Sr3As2 has an ML-estimated direct gap E_g^d of 1.14 eV.
Zn0.94Ca0.06O (RT): ML-estimated thermal conductivity k = 11 W m⁻¹ K⁻¹